Surrogate-model predictions

formula, space group, case, theory, result
cubic boron arsenide, F-43m, pair made of an oxygen-on-arsenic substitution and a lithium interstitial, surrogate HSE06, binding energy (positive if they attract) (O_As(-1) + Li_i(+1) → O_As–Li_i(0)) 1.5 eV
zinc-blende ZnTe, -, pair made of a tin-on-zinc substitution and the tellurium vacancy, surrogate HSE06, binding energy (positive if they attract) (Fermi level at the conduction band's bottom) 0.9 eV
β-Ga2O3, C2/m, Cl on O's site next to Y on Ga's site, estimated HSE06, binding energy (positive if they attract) (between neutral defects) -0.15 eV
wurtzite GaN, P63mc, Si on Ga's site next to interstitial Li, surrogate HSE06, binding energy (positive if they attract) (Si_Ga(+1) + Li_i(+1) → Si_Ga–Li_i(+2)) -0.5 eV
4H-silicon carbide, -, pair made of an arsenic-on-carbon substitution and a scandium-on-silicon substitution, ML-estimated HSE06, binding energy (positive if they attract) (As_C(+1) + Sc_Si(-1) → As_C–Sc_Si(0)) 0.57 eV
α-Al2O3, R-3c, Ag on Al's site next to La on Al's site, ML-estimated HSE06, binding energy (positive if they attract) (Ag_Al(-2) + La_Al(0) → Ag_Al–La_Al(-2)) 0.29 eV
baddeleyite-type hafnia, -, pair made of a beryllium-on-hafnium substitution and a magnesium-on-hafnium substitution, ML-HSE06, binding energy (positive if they attract) (Be_Hf(-2) + Mg_Hf(-2) → Be_Hf–Mg_Hf(-4)) -0.53 eV
diamond cubic silicon, -, pair made of a manganese interstitial and a nitrogen interstitial, ML-HSE06, binding energy (positive if they attract) (Fermi level at the conduction band's bottom) 2.19 eV
hexagonal germania, -, pair made of the germanium vacancy and an iron interstitial, surrogate HSE06, binding energy (positive if they attract) (v_Ge(0) + Fe_i(+1) → v_Ge–Fe_i(+1)) 3.57 eV
zinc-blende Si0.5Ge0.5, -, "pair made of a boron-on-silicon substitution and a zinc-on-germanium substitution, long-range-ordered alloy", ML-HSE06, binding energy (positive if they attract) (B_Si(-1) + Zn_Ge(-2) + h⁺ → B_Si–Zn_Ge(-2)) -0.44 eV
2H-tungsten diselenide, -, pair made of a carbon-on-selenium substitution and a lithium interstitial, ML-estimated HSE06, binding energy (positive if they attract) (C_Se(-2) + Li_i(+1) → C_Se–Li_i(-1)) 1.42 eV
fluorite cerium dioxide, -, pair made of a nitrogen-on-oxygen substitution and a zirconium-on-cerium substitution, ML-predicted HSE06, binding energy (positive if they attract) (N_O(+5) + Zr_Ce(0) → N_O–Zr_Ce(+5)) 0.91 eV
anatase TiO2, I41/amd, Ga on Ti's site next to interstitial Li, ML-HSE06, binding energy (positive if they attract) (Ga_Ti(-1) + Li_i(+1) → Ga_Ti–Li_i(0)) 0.26 eV
2H-molybdenum disulphide, P6_3/mmc, pair made of a phosphorus-on-molybdenum substitution and a cobalt interstitial, ML-predicted HSE06, binding energy (positive if they attract) (P_Mo(-1) + Co_i(+1) → P_Mo–Co_i(0)) 0.76 eV
alpha-tin monoxide, P4/nmm, pair made of a tungsten-on-tin substitution and the tin vacancy, ML-predicted HSE06, binding energy (positive if they attract) (between neutral defects) 2.28 eV
sinoite (disilicon dinitride oxide), -, pair made of a tellurium-on-oxygen substitution and a chlorine interstitial, ML-predicted HSE06, binding energy (positive if they attract) (Te_O(0) + Cl_i(+1) → Te_O–Cl_i(+1)) 1.26 eV
IGZO (InGaZnO4), P2/m, "pair made of a manganese-on-gallium substitution and a sodium-on-gallium substitution, long-range-ordered alloy", estimated HSE06, binding energy (positive if they attract) (Mn_Ga(+1) + Na_Ga(-2) → Mn_Ga–Na_Ga(-1)) 1.02 eV
cuprite (copper(I) oxide), -, pair made of a chlorine-on-oxygen substitution and an iron interstitial, surrogate HSE06, binding energy (positive if they attract) (Cl_O(0) + Fe_i(+1) → Cl_O–Fe_i(+1)) 0.73 eV
zinc-blende gallium arsenide, F-43m, pair made of a tungsten-on-gallium substitution and a zinc-on-gallium substitution, ML-HSE06, binding energy (positive if they attract) (W_Ga(+3) + Zn_Ga(-1) → W_Ga–Zn_Ga(+2)) 0.74 eV
wurtzite AlN, P63mc, Sn on Al's site next to Zr on Al's site, surrogate HSE06, binding energy (positive if they attract) (Sn_Al(-1) + Zr_Al(-1) → Sn_Al–Zr_Al(-2)) 1.03 eV
α-quartz silica, -, pair made of a silicon antisite on the oxygen site and a potassium interstitial, surrogate HSE06, binding energy (positive if they attract) (Fermi level at the valence band's top) -1.16 eV
cubic yttria, -, pair made of an iron-on-yttrium substitution and a sodium-on-yttrium substitution, ML-estimated HSE06, binding energy (positive if they attract) (between neutral defects) 1.02 eV
tungstenite (tungsten disulfide), P6_3/mmc, pair made of a molybdenum-on-tungsten substitution and a carbon interstitial, ML-estimated HSE06, binding energy (positive if they attract) (Fermi level at the conduction band's bottom) 0.29 eV
monoclinic zirconium dioxide, P2_1/c, pair made of a copper-on-zirconium substitution and a hafnium-on-zirconium substitution, estimated HSE06, binding energy (positive if they attract) (Cu_Zr(+1) + Hf_Zr(0) → Cu_Zr–Hf_Zr(+1)) 0 eV